Surrogate-model predictions

| compound | symmetry | case | theory | migration barrier [eV] |
|---|---|---|---|---|
| 4H-silicon carbide | - | vacancy-assisted diffusion of substitutional In on C sites, q=+1 | estimated HSE | 6.48 |
| CaF2 | Fm-3m | As migration by the vacancy mechanism, fluorite-type, on Ca's site, paired with a vacancy of Ca, charge +1 | ML-predicted r²SCAN | 2.45 |
| C | Fd-3m | Cr migration by the interstitial mechanism, diamond-cubic, charge 0 | surrogate r²SCAN | 3.03 |
| rutile titanium dioxide | - | vacancy-assisted diffusion of substitutional P on O sites, q=+1 | estimated r²SCAN | 1.69 |